{"formula": "TiNi4Al5", "sg": "P4/mmm", "case": "(102) slab", "xc": "ML-r2SCAN", "electron work function [eV]": 4.56}
{"formula": "Tl2SmP2S7", "sg": "C2/c", "case": "(20-1) slab, from the bulk band edges", "xc": "ML-HSE06", "remark": "4f levels left out", "ionization potential [eV]": 6.20}
{"formula": "Pt2Se", "sg": "Pnma", "case": "(102) slab", "xc": "an ML model of the study of adsorption in HSE06+D4 (starting from r²SCAN's structures)", "adsorption energy E_ads of SH calculated using HSE06 with the D4 dispersion correction [eV]": -0.38}
{"formula": "Au2CoGa", "sg": "Fm-3m", "xc": "ML-HSE06", "estimated E_g [eV]": 0.00}
{"formula": "Rb3Hg2Cl7", "sg": "I4/mmm", "xc": "ML-r²SCAN+rVV10", "CBM effective mass [mₑ]": 0.38}
{"formula": "Cs2MoSe4", "sg": "Pnma", "case": "(101) slab", "xc": "ML-r²SCAN+rVV10", "ionization potential [eV]": 4.79}
{"formula": "Fm-3m Na2O(110) on Fm-3m MgO(100)", "xc": "ML-r²SCAN+rVV10 with HSE06 band edges", "ΔE_v (Na2O relative to MgO) [eV]": 0.35}
{"formula": "Ba3Mg5Se6S8", "sg": "P-6m2", "xc": "ML-r²SCAN+rVV10", "estimated E_g [eV]": 0.87}